Surrogate-model predictions

estimated r2SCAN+rVV10 predicts that Ti4O5(001) [I4/m] on a Fe3Al(100) [Fm-3m] substrate has a work of separation of 3.95 J/m^2.

estimated r2SCAN+rVV10 gives ZrMo2(111) [Fd-3m] on a SmSI(0001) [R-3m] substrate (remark: this method failed a lab check: work of separation) a work of separation of 0.92 J/m^2.

estimated r2SCAN+rVV10 predicts that P4/mmm CoPt(001) on I4/mmm Sr2ZnN2(001) (remark: this method failed a lab check: work of separation) has a work of separation of 1.13 J/m^2.

estimated r2SCAN+rVV10 gives LaSn3(100) [Pm-3m] on a BAs(111)B [F-43m] substrate (remark: this method failed a lab check: work of separation) a work of separation of 1.87 J/m^2.

estimated r2SCAN+rVV10 gives Ir(001) on LaPO4(010) (remark: this method failed a lab check: a work of adhesion's change between two substrates) a work of separation of 0.86 J/m^2.

estimated r2SCAN+rVV10 predicts that Tl(0001) on LaGaO3(100) (remark: this method failed a lab check: a work of adhesion's change between two substrates) has a work of separation of 0.62 J/m^2.

estimated r2SCAN+rVV10 predicts that Cu2ZnSnS4(100) [I-4] on a Cu2WS4(001) [I-42m] substrate has a work of separation of 0.21 J/m^2.

estimated r2SCAN+rVV10 gives Ti3AlC2(0001) [P6_3/mmc] on a NbIr(101) [P4/mmm] substrate a work of separation of 4.59 J/m^2.

estimated r2SCAN+rVV10 gives Fd-3m HfW2(100) on F-43m NiMnSb(110) a work of separation of 3.67 J/m^2.

estimated r2SCAN+rVV10 predicts that I4/mcm Ta2Ni(110) on R-3m Bi4Se3(0001) has a work of separation of 2.76 J/m^2.

estimated r2SCAN+rVV10 predicts that ZrSi2(021) [Cmcm] on a Cu3TaSe4(110) [P-43m] substrate (remark: this method failed a lab check: work of separation) has a work of separation of 1.06 J/m^2.

estimated r2SCAN+rVV10 gives Ca(001) on MoB2(01−12) (remark: this method has passed no lab check, and failed one on pairs that react) a work of separation of 2.44 J/m^2.